Estimates, from a fitted model

Typical value at room temperature, ML-estimated band-gap energy of H$_{4}$C$_{0.2}$Pb$_{0.8}$N$_{2}$O [P$\bar{4}$2$_{1}$m, #113]: 3.53 electronvolts